Rough figures, taken from calculations and perturbed at random.

The approximate r2SCAN (Ansatz, on a learned potential's structure, coarse mesh) result for the segregation energy per defect of Mo Σ5(210) GB (×2 cell) + O_i (site 1) + S_i (site 2) + Mo vacancy (loose site) is about -2.14 eV.
Within the approximate r2SCAN approximation, the segregation energy per defect for a Σ3(111) boundary in rhodium containing an interstitial chlorine impurity at site 1 takes the value -1.6 eV.
The approximate LDA (VASP, on a learned potential's structure, grain ang: 14, mesh ang: 30, relaxed ang: 9) result for the segregation energy per defect of a Mo Σ3(111) grain boundary with C at interstitial site 1 (2-fold supercell) is -2.52 eV.
Approximate HSE06 (Ansatz, on a learned potential's structure, coarse mesh) predicts the segregation energy per defect for the Rh Σ11(332) grain boundary with C at interstitial site 1 to be 0.2 eV.
For the Ru grain boundary on (11-22) with interstitial hole 1 occupied by S, the approximate LDA (VASP, on a learned potential's structure) segregation energy per defect is about -1.0 eV.
The approximate LDA (VASP, on a learned potential's structure, mesh ang: 32) functional places the segregation energy per defect for a (11-24) grain boundary in Ru with O in hole 2 at about -1.28 eV.
As for a Σ5(310) grain boundary in copper with nitrogen segregated to interstitial site 1, the segregation energy per defect with approximate r2SCAN (Ansatz, relaxing) comes out at -0.75 eV.
The segregation energy per defect that approximate LDA (VASP, mesh ang: 32) assigns to the Σ19(331) Co GB with N_i (site 1, supercell ×2) is -0.35 eV.
We report the approximate r2SCAN (VASP, on a learned potential's structure, cutoff ev: 450, mesh ang: 32, semicore: True) segregation energy per defect for the Ru grain boundary on (10-14) with interstitial hole 1 occupied by O as -2.30 eV.
When the Ru grain boundary on (10-11) with interstitial hole 2 occupied by P is treated with approximate LDA (VASP, on a learned potential's structure, mesh ang: 32), the segregation energy per defect is about 0.63 eV.
Based on approximate r2SCAN, the segregation energy per defect for a Σ11(113) grain boundary in Rh with C in hole 1 is estimated at about -0.1 eV.
For the Ru grain boundary on (10-13) with interstitial hole 1 occupied by O, approximate r2SCAN (Ansatz, on a learned potential's structure, mesh ang: 32) gives the segregation energy per defect as about -0.82 eV.
Approximate r2SCAN (Ansatz, on a learned potential's structure, grain ang: 18, mesh ang: 48, relaxed ang: 10) predicts the segregation energy per defect for a Σ3(112) boundary in tungsten containing an interstitial oxygen impurity at site 1 to be -1.53 eV.
If you need the segregation energy per defect for a (10-14) ruthenium grain boundary (form 2) containing an interstitial carbon impurity at position 2 plus a monovacancy on the spacious lattice site, approximate r2SCAN gives -1.13 eV.
Density functional theory with approximate r2SCAN puts the segregation energy per defect for a Σ17(223) grain boundary in Cu with Si in hole 1 and Si in hole 2 at -0.1 eV.
Approximate r2SCAN (Ansatz, relaxing) predicts the segregation energy per defect for a Σ3(111) grain boundary in Cu with B in hole 1 to be about -0.51 eV.
